Estimates for ideal, clean interfaces

P-3m1 TiSe2(0001) on I4/mmm Y2BiO2(101) by ML-estimated r²SCAN+rVV10 -> work of separation 1 J/m²
HgCdTe2 (001) (P-4m2) [zincblende (100)] on a lanthanum oxybromide (001) (P4/nmm) substrate by ML-estimated r²SCAN+rVV10 -> work of separation 0.2 J/m²
platinum (111)/B-ended aluminium diboride-type hafnium diboride (0001) stack by ML-estimated r²SCAN+rVV10 (remark: this method has passed no lab check, and failed one on pairs that react) -> work of separation 4.5 J/m²
copper zinc silicon sulfide (010) (Pmn21) on an AgYTe2 (100) (P-421m) substrate by ML-estimated r²SCAN+rVV10 -> work of separation 0.3 J/m²
TbMg (110) (Pm-3m) on a titanium nitride (100) (Fm-3m) substrate by ML-estimated r²SCAN+rVV10 -> work of separation 1.9 J/m²
zirconia (110) (Fm-3m) on a barium magnesium niobate (11-20) (P-3m1) substrate by ML-estimated r²SCAN+rVV10 -> work of separation 1.7 J/m²
Pt3Ge (112) (I4/mcm) on a CZTSe (100) (I-4) substrate by ML-estimated r²SCAN+rVV10 (remark: this method failed a lab check: work of separation) -> work of separation 1.7 J/m²
carbon (0001) (P63/mmc) on a vanadium nitride (100) (Fm-3m) substrate by ML-estimated r²SCAN+rVV10 -> work of separation 0.4 J/m²